These calculated values have been blurred a little, so none is exact.

Going by approximate r²SCAN, the highest transition-state energy among solute hops for migration of the P_N–V_N pair in TiN (titanium mononitride) should be about 3.8 eV.
Evaluating the highest transition-state energy among solute hops for migration of the Sn_Ti–V_Ti pair in anatase titania (charge state -4) (remark: The r2SCAN search in 96 sites also met a path whose top is at only about 2.1 eV) with approximate r²SCAN gives 2.2 eV.
We report the approximate HSE highest transition-state energy among solute hops for migration of the N_Si–V_Si pair in Si (silicon) (charge state -1, unpaired electrons: 2) as about 2.8 eV.
This section concerns migration of the Cu_Cd–V_Cd pair in CdTe (cadmium telluride) (charge state -3) (remark: The guest and the vacancy have formal charges of one sign, so they may repel, and be kept together only by the definition), whose highest transition-state energy among solute hops in approximate r²SCAN is 0.80 eV.
